| crystal | space group | theory | remark | result |
|---|---|---|---|---|
| rhombohedral Bi₂Fe₅MnMgS₆O₇ | #146 | ML-r2SCAN+U | without LO-TO splitting | highest phonon wavenumber at q = 0 (without LO–TO splitting) 605 cm^-1 |
| BaCuFeS3 | Cmcm | ML-DFT (r2SCAN) | - | εs 22.1 |